Surrogate-model predictions

Compound; Theory; Remark; Ideal work of separation (W_sep) [J/m^2]
GaAs(111)B (F-43m)/AlAs(111)A (F-43m); ML-predicted r²SCAN+rVV10; -; 2.44
HfGeO4(001) (I41/a)/Zr3GeO8(001) (I-42m); ML-predicted r²SCAN+rVV10; -; 3.15
Y3Ge5(001) (Fdd2)/ErSb(100) (Fm-3m); ML-predicted r²SCAN+rVV10; -; 1.09
Nb3Te4(10-10) (P63/m)/ZnS(100) (F-43m); ML-predicted r²SCAN+rVV10; this method failed a lab check: work of separation; 0.91
Ti(0001) (P63/mmc)/AuSn4(001) (Ccce); ML-predicted r²SCAN+rVV10; -; 2.97
CdF2(111) (Fm-3m)/LaNbO4(110) (C2/c); ML-predicted r²SCAN+rVV10; -; 0.99
Sr2Nb5O9(001) (P4/mmm)/CoAl2O4(100) (Fd-3m); ML-predicted r²SCAN+rVV10; this method failed a lab check: work of separation; 2.54
FeNi(101) (P4/mmm)/Ag3Sn(001) (Pmmn); ML-predicted r²SCAN+rVV10; -; 2.55
CuAl(11-2) (C2/m)/BaHCl(101) (P4/nmm); ML-predicted r²SCAN+rVV10; this method failed a lab check: work of separation; 0.73
P6/mmm ZrB2(11-20) on I4/mmm ZrH2(101); ML-predicted r²SCAN+rVV10; -; 3.64
TaNi3(100) (Pmmn)/Ca3SnO(110) (Pm-3m); ML-predicted r²SCAN+rVV10; this method failed a lab check: work of separation; 1.69
P-3m1 PtTe2(0001) on R-3m Bi(0001); ML-predicted r²SCAN+rVV10; -; 0.41